# Values estimated by a neural network for known or invented materials (not simulated directly)

YGe3(001) covered by cubic BN(110) by ML-r²SCAN+rVV10 (remark: this method failed a lab check) => work of separation per unit area 0.90 J/m2
Nb3Sn(110) covered by HfO2(010) (Pbca), fit 3 by ML-r²SCAN+rVV10 (remark: this method failed a lab check) => work of separation per unit area 3.24 J/m2
PtGe2(101) covered by Ta2Se(001) by ML-r²SCAN+rVV10 (remark: this method failed a lab check) => work of separation per unit area 0.67 J/m2
CuAl2(101) covered by ZrSiSe(001), fit 2 by ML-r²SCAN+rVV10 (remark: this method failed a lab check) => work of separation per unit area 0.65 J/m2
SrO(100) covered by CdCl2(0001) by ML-r²SCAN+rVV10 (remark: this method failed a lab check) => work of separation per unit area 0.27 J/m2
LaS(100) covered by Cu3Sn(100) by ML-r²SCAN+rVV10 (remark: this method failed a lab check) => work of separation per unit area 1.48 J/m2
InVO4(010) covered by Ba3V2O8(01-12), fit 2 by ML-r²SCAN+rVV10 (remark: this method failed a lab check) => work of separation per unit area 1.21 J/m2
trigonal La2O3(01-11) covered by Cs2HgO2(001), fit 2 by ML-r²SCAN+rVV10 (remark: this method failed a lab check) => work of separation per unit area 0.32 J/m2